Estimates, from a fitted model

Table. ML-estimated band gap [eV].
GeTe3O8 4.1
ZnSN2 3.1
Sb0.6Bi1.4Se2S 0.60
sodium manganese sulfide NaMnS2 1.5
Cs2PbF4I2 2.5
R3m Ti0.01Ge0.99S 1.5
Na2MnGe1.9Sn0.1S6 2.4
La3Ge5N9O 3.2